Machine-learning estimates, not calculations

With ML-r2SCAN+rVV10, we obtain for the HfO$_{2}$(110) (polar orthorhombic hafnia structure)/K(110) interface (remark: this method failed a lab check: a work of adhesion's change between two substrates) a work of separation of 0.7 J m⁻².

Calculations on fcc Al(111) deposited on rhombohedral KLaTe$_{2}$(0001) with ML-r2SCAN+rVV10 (remark: this method failed a lab check: work of separation) yield a work of separation of 0.2 J m⁻².

Calculations on L12 HfIr$_{3}$(110) deposited on A15 Nb$_{3}$Au(100) with ML-r2SCAN+rVV10 yield a work of separation of 5.5 J m⁻².

With ML-r2SCAN+rVV10, we obtain for P63/mmc Ti(0001) on R-3m BaGeF6(11-20) (remark: this method failed a lab check: work of separation) a work of separation of 1.5 J m⁻².

Calculations on ZrSi2-type HfGe$_{2}$(021) deposited on orthorhombic SrNbO$_{3}$(100) with ML-r2SCAN+rVV10 yield a work of separation of 2 J m⁻².

With ML-r2SCAN+rVV10, we obtain for tetragonal WSi$_{2}$(110) deposited on cubic NdB$_{6}$(111) a work of separation of 2.3 J m⁻².

Calculations on P63/mmc WSe2(0001) on I4/mmm RbAgO(110) with ML-r2SCAN+rVV10 yield a work of separation of 0.4 J m⁻².

With ML-r2SCAN+rVV10, we obtain for hexagonal TiB$_{2}$(10$\bar{1}$2) deposited on tetragonal WSi$_{2}$(101) a work of separation of 3.5 J m⁻².

Calculations on the Si-terminated Ti$_{3}$SiC$_{2}$(0001) (312 MAX structure)/La(111) interface with ML-r2SCAN+rVV10 (remark: this method has passed no lab check, and failed one on pairs that react) yield a work of separation of 3.3 J m⁻².

With ML-r2SCAN+rVV10, we obtain for tetragonal Ag$_{2}$BaGeS$_{4}$(100) deposited on orthorhombic Ag$_{3}$AsS$_{4}$(010) a work of separation of 0.5 J m⁻².

With ML-r2SCAN+rVV10, we obtain for hexagonal HfB$_{2}$(11$\bar{2}$0) deposited on tetragonal SrO$_{2}$(001) (remark: this method failed a lab check: work of separation) a work of separation of 5.2 J m⁻².

With ML-r2SCAN+rVV10, we obtain for tetragonal TaAs(001) deposited on orthorhombic HfSi(210) a work of separation of 3.6 J m⁻².